crystal & theory & remark & barrier height for electrons going from In$_{0.3125}$Ga$_{0.6875}$N to Al$_{0.5625}$Ga$_{0.4375}$N [eV] \\
\hline
In0.3125Ga0.6875N/Al0.5625Ga0.4375N on GaN(0001) & ML-HSE06 + spin-orbit coupling & this method failed a lab check & 1.5 \\